Surrogate-model predictions for real and hypothetical materials (not calculations)

## SrGeSb2 (space group C2/m, #12)
ML-r²SCAN+rVV10 results
modulus of rigidity: 19 GPa

## Al2In4RbLi5Te12 (space group P1, #1)
ML-r2SCAN results
modulus of rigidity: 11 GPa

## Ca4SrBa7As7P (space group P21/c, #14)
ML-r²SCAN+rVV10 results
modulus of rigidity: 19 GPa

## Ga3LaO3 (space group P-3m1, #164)
ML-r2SCAN results
modulus of rigidity: 36 GPa

## Mn10As3P7 (space group C2/m, #12)
ML-r2SCAN results
modulus of rigidity: 63 GPa

## Nd5P7 (space group C2/m, #12)
ML-r2SCAN results
modulus of rigidity: 46 GPa

## Al2CaF8 (space group C2/c, #15)
ML-r2SCAN results
modulus of rigidity: 29 GPa

## MoLaCu2Te6 (space group P21/c, #14)
ML-r²SCAN+U results
modulus of rigidity: 19 GPa

## C4H14N2O6P2Li2 (space group P21/c, #14)
ML-r²SCAN+rVV10 results
modulus of rigidity: 12 GPa

## AlPt5Mn2 (space group I4/mmm, #139)
ML-r2SCAN results
modulus of rigidity: 90 GPa

## Ba3MgZn2O6 (space group P3112)
ML-PBEsol results
modulus of rigidity: 37 GPa

## Pd8CuTbBa3 (space group P4/mmm, #123)
ML-r2SCAN results
modulus of rigidity: 27 GPa

## Mn7HgCu8S16 (space group P-1, #2)
ML-r²SCAN+U results
modulus of rigidity: 22 GPa

## Ba2HgTe2 (space group P4/nmm)
ML-r²SCAN+rVV10 results
modulus of rigidity: 14 GPa

## Au3CuCo3Zn6Y3 (space group Amm2, #38)
ML-r2SCAN results
modulus of rigidity: 38 GPa

## VTi5N3 (space group F-43m, #216)
ML-r2SCAN results
modulus of rigidity: 112 GPa

## SmZn2TaO6 (space group P-1)
ML-r²SCAN+rVV10 results
modulus of rigidity: 55 GPa

## Al6Ga4Pb3GeO20 (space group C2/m, #12)
ML-r2SCAN results
modulus of rigidity: 55 GPa

## Au2Al4AgHo (space group I4/mcm, #140)
ML-r2SCAN results
modulus of rigidity: 49 GPa

## AuAg8Mn7Mg7F49 (space group Cc, #9)
ML-r2SCAN results
modulus of rigidity: 22 GPa

## EuGeTeO6 (space group P312, #149)
ML-r2SCAN results
modulus of rigidity: 52 GPa

## HfRh2B2 (space group I4/mmm)
ML-r2SCAN results
modulus of rigidity: 146 GPa

## Ni3Zn20Nb8Mn (space group P4/mmm, #123)
ML-r2SCAN results
modulus of rigidity: 69 GPa

## NiPt9Sn2 (space group P4/nmm)
ML-r2SCAN results
modulus of rigidity: 68 GPa